# Properties predicted by machine learning for materials that may not exist

With ML-r2SCAN+rVV10, we obtain for the (01-13) surface of Sc2Tl2Sb3As [P3m1] a surface formation energy of 0.6 J/m^2.
Calculations on a (10-11)-oriented Zr₂Au surface [No. 189] with ML-DFT-r2SCAN yield a surface formation energy of 1.7 J/m^2.
With ML-DFT-PBEsol, we obtain for a (103)-oriented Ca₄La₃Ni₄Pb₂F₅ surface [No. 139] a surface formation energy of 0.8 J/m^2.
Calculations on a (10-1)-oriented Y₂WC₃ surface [No. 12] with ML-DFT-r2SCAN yield a surface formation energy of 1.1 J/m^2.